Estimated by a model fitted to DFT

{"compound": "R-3m RbDyO2(10-14) on Pnma Ca2Si(011)", "method": "estimated r²SCAN+rVV10", "work of separation [J/m²]": 1}
{"compound": "I4/mmm Gd2BiO2(001) on Fm-3m ZrN(100)", "method": "estimated r²SCAN+rVV10", "work of separation [J/m²]": 1.8}